Surrogate-model predictions

| compound | theory | remark | W_sep [J m-2] |
|---|---|---|---|
| KBr(110) with a NdSb(100) overlayer | ML-estimated r²SCAN+rVV10 | this method failed a lab check: work of separation | 0.3 |
| GaGeTe(0001) with a cubic ZrO2(110) overlayer | ML-estimated r²SCAN+rVV10 | - | 0.46 |
| Ba2TiO4(001) with a Nb2C(100) overlayer | ML-estimated r²SCAN+rVV10 | this method failed a lab check: work of separation | 1.62 |
| NaCl(110) with a KH(110) overlayer | ML-estimated r²SCAN+rVV10 | - | 0.75 |
| Fm-3m Yb(110) on P6222 NbSi2(10-10) | ML-estimated r²SCAN+rVV10 | - | 2.47 |
| Pmc21 AlGaN2(010) [wurtzite (10-10)] on R-3m AgScO2(01-12) | ML-estimated r²SCAN+rVV10 | - | 1.3 |
| BeS(110) with a Pd3Sn(110) overlayer | ML-estimated r²SCAN+rVV10 | this method failed a lab check: work of separation | 1.3 |
| BaSnF6(11-20) with a Mo2C(111) overlayer | ML-estimated r²SCAN+rVV10 | this method failed a lab check: work of separation | 0.78 |
| PtTe2(0001) with a PtCoO2(0001) overlayer | ML-estimated r²SCAN+rVV10 | - | 2.91 |
| FePt(100) with a Cu(111) overlayer | ML-estimated r²SCAN+rVV10 | - | 3.44 |
| RuSi(100) with a CdF2(111) overlayer | ML-estimated r²SCAN+rVV10 | - | 1.12 |
| Na2PtO2(001) with a ZnSiAs2(110) overlayer | ML-estimated r²SCAN+rVV10 | - | 0.4 |